Machine-learning estimates, not calculations

crystal & theory & remark & interfacial work of separation [J m⁻²] \\
\hline
Fm-3m Pt(110) on F-43m SiC(110) & ML-predicted r2SCAN+rVV10 & this method failed a lab check: work of separation & 3.8 \\
cubic RbF(100) on top of monoclinic HfS3(001) & ML-predicted r2SCAN+rVV10 & - & 0.2 \\
orthorhombic Ru4Si3(001) on top of tetragonal PrSF(001) & ML-predicted r2SCAN+rVV10 & this method failed a lab check: work of separation & 1.5 \\
tetragonal Mo3B2(201) on top of trigonal ZrTe2(0001) & ML-predicted r2SCAN+rVV10 & - & 1.1 \\
cubic V3Si(100) on top of orthorhombic Te2SO7(110) & ML-predicted r2SCAN+rVV10 & this method failed a lab check: work of separation & 2.4 \\
P63/m Nb3S4(10-10) on Fm-3m Co2MnGa(110) & ML-predicted r2SCAN+rVV10 & - & 2 \\
γ-Bi2MoO6(100) on top of orthorhombic SrBi2Ta2O9(100) & ML-predicted r2SCAN+rVV10 & - & 0.9 \\
orthorhombic Ni3B(001) on top of orthorhombic Pd3Te2(110) & ML-predicted r2SCAN+rVV10 & - & 2.9 \\
α-GaGeTe(0001) on top of TiO2(110) (P4_2/mnm) & ML-predicted r2SCAN+rVV10 & - & 0.2 \\
hexagonal YGa2(10-11) on top of D022 NbGa3(001) & ML-predicted r2SCAN+rVV10 & - & 2.5 \\
A15 Nb3Au(110) on top of orthorhombic Pd3S(001) & ML-predicted r2SCAN+rVV10 & - & 4.6 \\
α-Al(110) on top of trigonal TiTe2(0001) & ML-predicted r2SCAN+rVV10 & - & 0.7 \\
cubic RuAl(111) on top of AlB2-type ThNi2(10-10) & ML-predicted r2SCAN+rVV10 & - & 5.5 \\
tetragonal LaOBr(001) on top of rhombohedral KPrTe2(10-14) & ML-predicted r2SCAN+rVV10 & - & 0.3 \\
cubic Ge(110) on top of ferroelectric orthorhombic HfO2(110) & ML-predicted r2SCAN+rVV10 & - & 1.1 \\
cubic LaMg2(111) on top of cubic LaRu2(111) & ML-predicted r2SCAN+rVV10 & - & 2.4 \\
Fm-3m LaSb(100) on R-3c Ti2O3(11-20) & ML-predicted r2SCAN+rVV10 & - & 1.4 \\
Pm-3m ZrRu(111) on P6322 Ni3N(0001) & ML-predicted r2SCAN+rVV10 & - & 4.5 \\
AgMg(110)/ZnO(11−20) & ML-predicted r2SCAN+rVV10 & this method failed a lab check: a work of adhesion's change between two substrates & 1.7 \\
tetragonal Mn3Ga(001) on top of pyrite-type PdAs2(100) & ML-predicted r2SCAN+rVV10 & - & 2.8 \\
F-43m BN(110) on Fm-3m NaBr(110) & ML-predicted r2SCAN+rVV10 & - & 0.3 \\
tetragonal PdHg(111) on top of orthorhombic YGe3(010) & ML-predicted r2SCAN+rVV10 & - & 3 \\
α-W(110) on top of cubic HfO2(110) & ML-predicted r2SCAN+rVV10 & this method failed a lab check: work of separation & 2 \\
Re(0001)/Mo-terminated MoB2(0001) & ML-predicted r2SCAN+rVV10 & this method has passed no lab check, and failed one on pairs that react & 5.2 \\
P63/mcm Ti5Si3(10-11) on P63/mmc Hf(10-11) & ML-predicted r2SCAN+rVV10 & - & 3.8 \\
Pd(111)/α-cristobalite-structured SiO2(111) & ML-predicted r2SCAN+rVV10 & this method failed a lab check: a work of adhesion's change between two substrates & 0.8 \\
cubic RbF(100) on top of perovskite LaLuO3(100) & ML-predicted r2SCAN+rVV10 & - & 0.6 \\
Ti(0001)/WO3(−101) & ML-predicted r2SCAN+rVV10 & this method failed a lab check: a work of adhesion's change between two substrates & 2.6 \\
Fm-3m Al(100) on I41/amd ThCl4(101) & ML-predicted r2SCAN+rVV10 & this method failed a lab check: work of separation & 0.2 \\
tetragonal V8N(100) on top of orthorhombic LiB3O5(100) & ML-predicted r2SCAN+rVV10 & this method failed a lab check: work of separation & 1.7 \\
rock-salt HgPo(110) on top of cubic InAs(100) & ML-predicted r2SCAN+rVV10 & this method failed a lab check: work of separation & 1.4 \\
P-6m2 WC(10-10) on Fd-3m Ge(100) & ML-predicted r2SCAN+rVV10 & this method failed a lab check: work of separation & 3 \\